crystal & symmetry & functional & direction-averaged phonon thermal conductivity of the isotopically pure crystal at room temperature from the Boltzmann transport equation with r2SCAN [W/mK] \\
\hline
NaLiC2O4·8H2O & P-1 & ML-r²SCAN & 1.47 \\